crystal & functional & remark & result \\
\hline
Ba$_x$Pb$_{1-x}$HfO$_3$ (x = 0.5)/Sr$_{0.5}$Ca$_{0.5}$Zr$_{0.75}$Ti$_{0.25}$O$_3$ interface grown on Sr$_{0.5}$Pb$_{0.5}$HfO$_3$(001) & an ML model of a dielectric-dependent hybrid+SOC & this method failed a lab check & valence band offset ΔE$_v$ (positive if lower in Sr$_{0.5}$Ca$_{0.5}$Zr$_{0.75}$Ti$_{0.25}$O$_3$) 0.69 eV \\
Ca$_x$Pb$_{1-x}$HfO$_3$ (x = 0.5)/KNbO$_3$ interface grown on BaSnO$_3$(001) & an ML model of a dielectric-dependent hybrid+SOC & this method failed a lab check & valence band offset ΔE$_v$ (positive if lower in KNbO$_3$) 0.60 eV \\
LaInO$_3$/LaAl$_x$Sc$_{1-x}$O$_3$ (x = 0.5) interface grown on BaTiO$_3$(001) & an ML model of a dielectric-dependent hybrid+SOC & this method failed a lab check & valence band offset ΔE$_v$ (positive if lower in LaAl$_{0.5}$Sc$_{0.5}$O$_3$) 0.22 eV \\
β-(Al$_x$Ga$_{1-x}$)$_2$O$_3$ (x = 0.625)/β-Ga$_2$O$_3$ interface grown on β-Ga$_2$O$_3$(001) & an ML model of a dielectric-dependent hybrid+SOC & this method failed a lab check & valence band offset ΔE$_v$ (positive if lower in β-Ga$_2$O$_3$) -0.18 eV \\
β-(Al$_x$Ga$_{1-x}$)$_2$O$_3$ (x = 0.75)/β-AlGaO$_3$ interface grown on β-AlIn$_{0.25}$Ga$_{0.75}$O$_3$(010) & an ML model of a dielectric-dependent hybrid+SOC & this method failed a lab check & valence band offset ΔE$_v$ (positive if lower in β-AlGaO$_3$) -0.13 eV \\
NaTa$_x$Sb$_{1-x}$O$_3$ (x = 0.25)/PbHfO$_3$ interface grown on SrTiO$_3$(001) & an ML model of a dielectric-dependent hybrid+SOC & this method failed a lab check & valence band offset ΔE$_v$ (positive if lower in PbHfO$_3$) -1.58 eV \\
AgNb0.5Sb0.5O3/KNbO3 on KTaO3(001) & an ML model of a dielectric-dependent hybrid+SOC & this method failed a lab check & valence band offset ΔE$_v$ (positive if lower in KNbO$_3$) 0.35 eV \\
PbTiO3/LaGaO3 on PbHf0.5Sn0.5O3(001) & an ML model of a dielectric-dependent hybrid+SOC & this method failed a lab check & valence band offset ΔE$_v$ (positive if lower in LaGaO$_3$) 1.06 eV \\
β-Al$_x$In$_{1-x}$GaO$_3$ (x = 0.5)/β-Al$_{0.25}$In$_{0.5}$Ga$_{1.25}$O$_3$ interface grown on β-In$_{0.5}$Ga$_{1.5}$O$_3$(001) & an ML model of a dielectric-dependent hybrid+SOC & this method failed a lab check & valence band offset ΔE$_v$ (positive if lower in β-Al$_{0.25}$In$_{0.5}$Ga$_{1.25}$O$_3$) 0.05 eV \\
β-(In$_x$Ga$_{1-x}$)$_2$O$_3$ (x = 0.125)/β-AlIn$_x$Ga$_{1-x}$O$_3$ (x = 0.25) interface grown on β-Al$_{0.25}$In$_{0.25}$Ga$_{1.5}$O$_3$($\bar{2}$01) & an ML model of a dielectric-dependent hybrid+SOC & this method failed a lab check & valence band offset ΔE$_v$ (positive if lower in β-AlIn$_{0.25}$Ga$_{0.75}$O$_3$) 0.18 eV \\
BiInO$_3$/Ba$_x$Pb$_{1-x}$HfO$_3$ (x = 0.5) interface grown on SrTiO$_3$(001) & an ML model of a dielectric-dependent hybrid+SOC & this method failed a lab check & valence band offset ΔE$_v$ (positive if lower in Ba$_{0.5}$Pb$_{0.5}$HfO$_3$) 0.28 eV \\
LaAl0.75Ga0.25O3/AgNb0.75Sb0.25O3 on AgNb0.75Sb0.25O3(001) & an ML model of a dielectric-dependent hybrid+SOC & this method failed a lab check & valence band offset ΔE$_v$ (positive if lower in AgNb$_{0.75}$Sb$_{0.25}$O$_3$) -0.52 eV \\
SrGeO3/LaAl0.5In0.5O3 on SrTiO3(001) & an ML model of a dielectric-dependent hybrid+SOC & this method failed a lab check & valence band offset ΔE$_v$ (positive if lower in LaAl$_{0.5}$In$_{0.5}$O$_3$) 0.15 eV \\
LaAlO$_3$/NaSbO$_3$ interface grown on LaGaO$_3$(001) & an ML model of a dielectric-dependent hybrid+SOC & this method failed a lab check & valence band offset ΔE$_v$ (positive if lower in NaSbO$_3$) 0.77 eV \\
Ca$_x$Pb$_{1-x}$TiO$_3$ (x = 0.5)/BaZr$_x$Ti$_{1-x}$O$_3$ (x = 0.5) interface grown on KTa$_{0.75}$Nb$_{0.25}$O$_3$(001) & an ML model of a dielectric-dependent hybrid+SOC & this method failed a lab check & valence band offset ΔE$_v$ (positive if lower in BaZr$_{0.5}$Ti$_{0.5}$O$_3$) 1.36 eV \\
β-(Al$_x$Ga$_{1-x}$)$_2$O$_3$ (x = 0.25)/β-Al$_{1.25}$In$_{0.5}$Ga$_{0.25}$O$_3$ interface grown on β-Ga$_2$O$_3$($\bar{2}$01) & an ML model of a dielectric-dependent hybrid+SOC & this method failed a lab check & valence band offset ΔE$_v$ (positive if lower in β-Al$_{1.25}$In$_{0.5}$Ga$_{0.25}$O$_3$) -0.13 eV \\
BaSnO$_3$/PbHfO$_3$ interface grown on SrHf$_{0.25}$Sn$_{0.75}$O$_3$(001) & an ML model of a dielectric-dependent hybrid+SOC & this method failed a lab check & valence band offset ΔE$_v$ (positive if lower in PbHfO$_3$) -1.39 eV \\
β-Al0.25In0.5Ga1.25O3/β-In0.25Ga1.75O3 on β-Al1.25Ga0.75O3(010) & an ML model of a dielectric-dependent hybrid+SOC & this method failed a lab check & valence band offset ΔE$_v$ (positive if lower in β-In$_{0.25}$Ga$_{1.75}$O$_3$) 0.21 eV \\
La0.5Y0.5Al0.5In0.5O3/BiInO3 on SrTiO3(001) & an ML model of a dielectric-dependent hybrid+SOC & this method failed a lab check & valence band offset ΔE$_v$ (positive if lower in BiInO$_3$) -1.13 eV \\
Ba0.5Pb0.5SnO3/Ba0.5Ca0.5SnO3 on SrSnO3(001) & an ML model of a dielectric-dependent hybrid+SOC & this method failed a lab check & valence band offset ΔE$_v$ (positive if lower in Ba$_{0.5}$Ca$_{0.5}$SnO$_3$) 0.70 eV \\
β-AlIn$_x$Ga$_{1-x}$O$_3$ (x = 0.25)/β-AlIn$_x$Ga$_{1-x}$O$_3$ (x = 0.5) interface grown on β-Ga$_2$O$_3$(001) & an ML model of a dielectric-dependent hybrid+SOC & this method failed a lab check & valence band offset ΔE$_v$ (positive if lower in β-AlIn$_{0.5}$Ga$_{0.5}$O$_3$) -0.19 eV \\
NaSbO$_3$/KTa$_x$Nb$_{1-x}$O$_3$ (x = 0.75) interface grown on SrTiO$_3$(001) & an ML model of a dielectric-dependent hybrid+SOC & this method failed a lab check & valence band offset ΔE$_v$ (positive if lower in KTa$_{0.75}$Nb$_{0.25}$O$_3$) -0.60 eV \\
SrSnO$_3$/Sr$_x$Pb$_{1-x}$TiO$_3$ (x = 0.5) interface grown on LaAlO$_3$(001) & an ML model of a dielectric-dependent hybrid+SOC & this method failed a lab check & valence band offset ΔE$_v$ (positive if lower in Sr$_{0.5}$Pb$_{0.5}$TiO$_3$) -1.96 eV \\
PbSn0.25Ti0.75O3/SrZr0.75Sn0.25O3 on SrTiO3(001) & an ML model of a dielectric-dependent hybrid+SOC & this method failed a lab check & valence band offset ΔE$_v$ (positive if lower in SrZr$_{0.75}$Sn$_{0.25}$O$_3$) 1.52 eV \\
Sr$_{0.5}$Pb$_{0.5}$Zr$_{0.75}$Hf$_{0.25}$O$_3$/Ba$_x$Sr$_{1-x}$HfO$_3$ (x = 0.5) interface grown on PrScO$_3$(001) & an ML model of a dielectric-dependent hybrid+SOC & this method failed a lab check & valence band offset ΔE$_v$ (positive if lower in Ba$_{0.5}$Sr$_{0.5}$HfO$_3$) 1.32 eV \\
PbHfO3/KTaO3 on SrSn0.75Ti0.25O3(001) & an ML model of a dielectric-dependent hybrid+SOC & this method failed a lab check & valence band offset ΔE$_v$ (positive if lower in KTaO$_3$) 0.89 eV \\
β-Al$_{1.25}$In$_{0.5}$Ga$_{0.25}$O$_3$/β-(Al$_x$Ga$_{1-x}$)$_2$O$_3$ (x = 0.625) interface grown on β-In$_{0.25}$Ga$_{1.75}$O$_3$(010) & an ML model of a dielectric-dependent hybrid+SOC & this method failed a lab check & valence band offset ΔE$_v$ (positive if lower in β-Al$_{1.25}$Ga$_{0.75}$O$_3$) -0.10 eV \\
AgNbO$_3$/YScO$_3$ interface grown on CaTiO$_3$(001) & an ML model of a dielectric-dependent hybrid+SOC & this method failed a lab check & valence band offset ΔE$_v$ (positive if lower in YScO$_3$) 1.09 eV \\
β-In0.25Ga1.75O3/β-Al0.25In0.25Ga1.5O3 on β-Al0.5In0.5GaO3(−201) & an ML model of a dielectric-dependent hybrid+SOC & this method failed a lab check & valence band offset ΔE$_v$ (positive if lower in β-Al$_{0.25}$In$_{0.25}$Ga$_{1.5}$O$_3$) 0.00 eV \\
NaSbO3/LaAlO3 on KTa0.75Sb0.25O3(001) & an ML model of a dielectric-dependent hybrid+SOC & this method failed a lab check & valence band offset ΔE$_v$ (positive if lower in LaAlO$_3$) -0.64 eV \\
BiSc$_x$In$_{1-x}$O$_3$ (x = 0.5)/KTaO$_3$ interface grown on SrTiO$_3$(001) & an ML model of a dielectric-dependent hybrid+SOC & this method failed a lab check & valence band offset ΔE$_v$ (positive if lower in KTaO$_3$) 1.09 eV \\
Ba$_x$Pb$_{1-x}$HfO$_3$ (x = 0.5)/Ba$_{0.5}$Ca$_{0.5}$Zr$_{0.25}$Hf$_{0.75}$O$_3$ interface grown on GdScO$_3$(001) & an ML model of a dielectric-dependent hybrid+SOC & this method failed a lab check & valence band offset ΔE$_v$ (positive if lower in Ba$_{0.5}$Ca$_{0.5}$Zr$_{0.25}$Hf$_{0.75}$O$_3$) 0.98 eV \\